# Neural-network predictions for materials that may not exist

Task: estimate the ML-r²SCAN+U and HSE06 result for NpCd2MgO6 (space group #14).
Answer: electronic permittivity 4.43

Task: estimate the ML-r²SCANh result for Ga5Sc3O12 (space group #230).
Answer: electronic permittivity 3.94

Task: estimate the ML-HSE06 hybrid DFT result for SrHfOF4 (space group Pbcn).
Answer: electronic permittivity 2.51

Task: estimate the ML-HSE06 hybrid DFT result for C14H13ClO4 (space group #2).
Answer: electronic permittivity 2.83

Q: What does ML-r2SCAN meta-GGA give for Ga2SbAs (space group #33)?
A: The electronic permittivity by r2SCAN is 13.5.

Q: What does ML-r2SCAN meta-GGA give for TlPO3 (space group #160)?
A: The electronic permittivity is 3.20.

Q: What does ML-HSE06 hybrid DFT give for Cs2GePtO3 (space group #14)?
A: The electronic permittivity is 3.39.

Q: What does ML-r2SCAN meta-GGA give for Sr2Lu4Ge8BiN17 (space group #8)?
A: The electronic permittivity by r2SCAN is 5.84.

Task: estimate the ML-HSE06 hybrid DFT result for Al2BaSiO3N2 (space group #19).
Answer: electronic permittivity 3.32

Task: estimate the ML-r2SCAN meta-GGA result for MoSc2O6 (space group #142).
Answer: electronic permittivity 4.56

Task: estimate the ML-r²SCAN+U and HSE06 result for WMnRa2O6 (space group #1).
Answer: electronic permittivity 4.39

Task: estimate the ML-HSEsol result for BeDy2O4 (space group #14).
Answer: electronic permittivity 3.74